Learned estimates of DFT results:

Formula & Symmetry & Method & Remark & Result \\
\hline
amorphous Sr75P25 oxide & - & ML-r²SCAN with HSE06's shift & a learned potential made the glass; this method failed a lab check & estimated E$_{g}$ (Tauc) 4.95 eV \\
interface of AlAs$_{1-x}$P$_{x}$ (x = 0.125) with aluminum arsenide grown on In$_{0.5}$Ga$_{0.5}$P(001) & - & ML-HSE06+SOC & this method failed a lab check & conduction-band offset (second layer minus the first layer) 0.06 eV \\
K$_{3}$Sr$_{3}$Al$_{2}$As$_{5}$ & P6$_{3}$mc, #186 & ML-r²SCAN+rVV10 & - & conduction-band effective mass 0.29 mₑ \\
amorphous Sb57La21Mg13Al9 oxide & - & ML-r²SCAN & a learned potential made the glass & formation energy per atom (ΔE$_{f}$) -2.42 eV per atom \\
Li$_{3}$FeF$_{6}$ & P2$_{1}$/c, #14 & ML-r²SCAN+U and HSE06 & - & static dielectric constant κ 9.7 \\
SrAuBi & P6$_{3}$mc, #186 & ML-r²SCAN & - & bulk resistivity at room temperature 69 μΩ cm \\
interface of Sr$_{x}$Pb$_{1-x}$HfO$_{3}$ (x = 0.5) with SrZr$_{x}$Hf$_{1-x}$O$_{3}$ (x = 0.5) grown on SrZr$_{0.5}$Ti$_{0.5}$O$_{3}$(001) & - & an ML model of a dielectric-dependent hybrid+SOC & this method failed a lab check & conduction-band offset (second layer minus the first layer) 0.82 eV \\
VPd$_{3}$Au$_{12}$ & P4/mmm, #123 & ML-r²SCAN & - & K$_{0}$ 158 GPa \\